Estimated by a model fitted to DFT

Pm-3m SrMg(111) on I-42d MgSiAs2(100)
functional: ML-estimated r²SCAN+rVV10
remark: this method failed a lab check: work of separation
work of interfacial separation: 2.1 J m⁻²

Mo2GaC(0001)/NdGa2(0001)
functional: ML-estimated r²SCAN+rVV10
work of interfacial separation: 3.7 J m⁻²

ZrN(100)/Pd13Te3(100)
functional: ML-estimated r²SCAN+rVV10
work of interfacial separation: 3 J m⁻²

Y3Ge5(001)/Al5C3N(0001)
functional: ML-estimated r²SCAN+rVV10
remark: this method failed a lab check: work of separation
work of interfacial separation: 0.9 J m⁻²

TmAu(111)/Bi2Te2S(0001)
functional: ML-estimated r²SCAN+rVV10
remark: this method failed a lab check: work of separation
work of interfacial separation: 1.7 J m⁻²

bismite-type Bi2O3(010)/TiAl(101) interface
functional: ML-estimated r²SCAN+rVV10
remark: this method failed a lab check: a work of adhesion's change between two substrates
work of separation (WoS): 1.7 J m⁻²

Pa(110)/ZnO(0001)A
functional: ML-estimated r²SCAN+rVV10
remark: this method failed a lab check: work of separation
work of interfacial separation: 4.1 J m⁻²

P63/mcm Y5Ge3(0001) on P-3m1 PdTe2(0001)
functional: ML-estimated r²SCAN+rVV10
work of interfacial separation: 2.6 J m⁻²